Surrogate-model predictions

P6/mmm BaAg5(0001) on F-43m CuI(110); ML-estimated r2SCAN+rVV10 (remark: this method failed a lab check: work of separation); work of interfacial separation: 0.95 J/m^2
cubic Cu3Au(111) grown on hexagonal La10Si8O3(10-10); ML-estimated r2SCAN+rVV10; work of interfacial separation: 2.37 J/m^2
orthorhombic CaSO4(010) grown on tetragonal K2PdCl4(001); ML-estimated r2SCAN+rVV10; work of interfacial separation: 0.28 J/m^2
TaN(10-10) (P-6m2) grown on orthorhombic InI(111); ML-estimated r2SCAN+rVV10 (remark: this method failed a lab check: work of separation); work of interfacial separation: 0.42 J/m^2
monoclinic HfSe3(001) grown on rhombohedral CuRhO2(10-14); ML-estimated r2SCAN+rVV10; work of interfacial separation: 0.26 J/m^2
A15 Nb3Au(100) grown on fcc Rh(100); ML-estimated r2SCAN+rVV10; work of interfacial separation: 5.57 J/m^2
α-Al(111) grown on SnSe(010) (Cmcm); ML-estimated r2SCAN+rVV10 (remark: this method failed a lab check: work of separation); work of interfacial separation: 0.65 J/m^2
CsCl-type NdHg(100) grown on orthorhombic Sr3Sn2O7(100); ML-estimated r2SCAN+rVV10 (remark: this method failed a lab check: work of separation); work of interfacial separation: 1.34 J/m^2
orthorhombic CoGe2(110) grown on hexagonal TaB2(0001); ML-estimated r2SCAN+rVV10; work of interfacial separation: 4.49 J/m^2
K(110) bonded to Li-terminated LiAlO2(101) (γ-LiAlO2 structure); ML-estimated r2SCAN+rVV10 (remark: this method failed a lab check: a work of adhesion's change between two substrates); work of separation (WoS): 0.38 J/m^2
fcc Pb(111) grown on tetragonal FeGa3(101); ML-estimated r2SCAN+rVV10 (remark: this method failed a lab check: work of separation); work of interfacial separation: 1.59 J/m^2
R-3m Sb(01-15) on Pmmn Cu3Al(100); ML-estimated r2SCAN+rVV10; work of interfacial separation: 1.37 J/m^2
rhombohedral RbSmO2(0001) grown on cubic ZrO2(111); ML-estimated r2SCAN+rVV10; work of interfacial separation: 0.36 J/m^2
P-3m1 Ti2O(01-11) on Imm2 Cu2GeTe3(010); ML-estimated r2SCAN+rVV10; work of interfacial separation: 1.7 J/m^2
L12 Ni3Si(100) grown on NaCl-type LaBi(100); ML-estimated r2SCAN+rVV10; work of interfacial separation: 2.48 J/m^2
tetragonal MoSi2(110) grown on body-centered tetragonal In(001); ML-estimated r2SCAN+rVV10; work of interfacial separation: 1.72 J/m^2